Estimates only: a machine-learned model predicted what each named method would give, and no value below is a calculation or measurement. Some random noise has been added.

The value we adopt for the ML-predicted r²SCAN interface segregation energy (referenced to the dopant inside the semiconductor, negative if the best interface site attracts it) of phosphorus on a host lattice site at an interface site in the amorphous calcium oxide/silicon(001) stack (remark: an idealized interface; a learned potential made the glass) is -0.48 eV.
For a system consisting of an interstitial titanium atom at the junction of europium and SiGe(001) (remark: an idealized interface), the ML-predicted r²SCAN solute segregation energy (energy with the dopant at its preferred interface site less that with it in the semiconductor) is -1.8 eV.
Here the Eb (neutral defects, energy cost of separating the pair) for an Al_Si-Ta_Si pair in Si is given by ML-predicted HSE as 1.08 eV.
For a vanadium substitutional on silicon adjacent to a ruthenium substitutional on silicon in zinc-blende SiGe (an ordered alloy), we find the ML-predicted HSE Eb (energy cost of separating the pair) for neutral defects to be 1.05 eV.
